Machine-learning estimates, not calculations

ML-estimated r2SCAN+rVV10 gives Fd-3m ScNi2(110) on Fm-3m CoSi2(111) a W_sep of 4.35 J m⁻².
ML-estimated r2SCAN+rVV10 predicts that rock-salt InTe(100) on a SiO2(001) [I-42d] substrate (remark: this method failed a lab check: work of separation) has a W_sep of 0.88 J m⁻².
ML-estimated r2SCAN+rVV10 gives cubic SrPd2(111) on a fcc Pd(100) substrate a W_sep of 2.59 J m⁻².
ML-estimated r2SCAN+rVV10 gives I4/mcm TiSb2(101) on R-3m CaCN2(01-12) (remark: this method failed a lab check: work of separation) a W_sep of 0.86 J m⁻².
ML-estimated r2SCAN+rVV10 gives cubic CoSi2(110) on a hexagonal Ho(10-11) substrate a W_sep of 3.68 J m⁻².
ML-estimated r2SCAN+rVV10 gives P63/mmc NiAs(10-10) on I4/m Ti5Se4(110) a W_sep of 0.9 J m⁻².
ML-estimated r2SCAN+rVV10 predicts that fcc Ni(111) on a marcasite-type CuSe2(101) substrate has a W_sep of 2.37 J m⁻².
ML-estimated r2SCAN+rVV10 predicts that F-43m CdTe(111)A on R-3m SmSI(0001) has a W_sep of 0.25 J m⁻².
ML-estimated r2SCAN+rVV10 predicts that rhombohedral LaAlO3(0001) on a hexagonal LiO(0001) substrate has a W_sep of 1.2 J m⁻².
ML-estimated r2SCAN+rVV10 predicts that R-3m MoB2(10-14) on Fm-3m InTe(111) has a W_sep of 1.48 J m⁻².
ML-estimated r2SCAN+rVV10 gives R-3m Y2C(10-14) on Pm-3m NbRh3(110) a W_sep of 3.96 J m⁻².
ML-estimated r2SCAN+rVV10 predicts that tetragonal TaAs(001) on a hexagonal ScAl3C3(10-10) substrate (remark: this method failed a lab check: work of separation) has a W_sep of 2.86 J m⁻².
ML-estimated r2SCAN+rVV10 gives orthorhombic ScAlN2(010) [wurtzite (10-10)] on a monoclinic Ba3P14(010) substrate a W_sep of 1.13 J m⁻².
ML-estimated r2SCAN+rVV10 gives trigonal Ti2O(10-10) on a cubic C(100) substrate (remark: this method failed a lab check: work of separation) a W_sep of 6.94 J m⁻².
ML-estimated r2SCAN+rVV10 gives cubic TaC(100) on a cubic NbRuSb(110) substrate (remark: this method failed a lab check: work of separation) a W_sep of 2.18 J m⁻².
ML-estimated r2SCAN+rVV10 predicts that rhombohedral Ni3S2(01-12) on a perovskite GdScO3(001) substrate (remark: this method failed a lab check: work of separation) has a W_sep of 1.64 J m⁻².
ML-estimated r2SCAN+rVV10 gives cubic Pd3Sn(111) on a GaSe(0001) [P6_3/mmc] substrate (remark: this method failed a lab check: work of separation) a W_sep of 0.67 J m⁻².
ML-estimated r2SCAN+rVV10 gives Fm-3m ScS(100) on Cmcm Al2TiO5(010) (remark: this method failed a lab check: work of separation) a W_sep of 1.17 J m⁻².
ML-estimated r2SCAN+rVV10 predicts that CsCl-type ThTe(111) on a β-Lu2Si2O7(110) substrate (remark: this method failed a lab check: work of separation) has a W_sep of 1.5 J m⁻².
ML-estimated r2SCAN+rVV10 gives fcc Cu(111) on an orthorhombic PtGeSe(010) substrate (remark: this method failed a lab check: work of separation) a W_sep of 1.71 J m⁻².
ML-estimated r2SCAN+rVV10 gives trigonal Ti3O(10-11) on a MAX-phase Ti2AlN(0001) substrate a W_sep of 3.82 J m⁻².
ML-estimated r2SCAN+rVV10 predicts that the interface between Ca(111) and CaMoO4(112) (scheelite structure) (remark: this method failed a lab check: a work of adhesion's change between two substrates) has a W_sep of 1.55 J m⁻².
ML-estimated r2SCAN+rVV10 gives Cmcm TiSi2(021) on P63/mmc Ti(10-10) a W_sep of 4.09 J m⁻².
ML-estimated r2SCAN+rVV10 predicts that cubic HfRu(110) on an orthorhombic AlTaO4(010) substrate (remark: this method failed a lab check: work of separation) has a W_sep of 2.36 J m⁻².
ML-estimated r2SCAN+rVV10 gives bcc V(100) on an orthorhombic SrCaSi(001) substrate (remark: this method failed a lab check: work of separation) a W_sep of 1.77 J m⁻².
ML-estimated r2SCAN+rVV10 gives the interface between CoAl(110) and BaO(110) (rock salt structure) (remark: this method failed a lab check: a work of adhesion's change between two substrates) a W_sep of 1.14 J m⁻².
ML-estimated r2SCAN+rVV10 gives fcc Au(111) on an orthorhombic NiSi(111) substrate a W_sep of 2.55 J m⁻².
ML-estimated r2SCAN+rVV10 predicts that P4/mmm NbIr(100) on I4/mcm Mo5Si3(110) has a W_sep of 4.83 J m⁻².
ML-estimated r2SCAN+rVV10 gives Pa-3 PdAs2(111) on Fm-3m Na2Se(111) (remark: this method failed a lab check: work of separation) a W_sep of 0.57 J m⁻².
ML-estimated r2SCAN+rVV10 gives I4/mmm Gd2BiO2(001) on Pnma PtGe(011) a W_sep of 2.25 J m⁻².
ML-estimated r2SCAN+rVV10 predicts that orthorhombic Ti3B4(001) on a rhombohedral IrF3(01-12) substrate (remark: this method failed a lab check: work of separation) has a W_sep of 3.38 J m⁻².
ML-estimated r2SCAN+rVV10 gives P21/c Ba2Bi2O5(10-1) on Fm-3m PbSe(111) a W_sep of 0.71 J m⁻².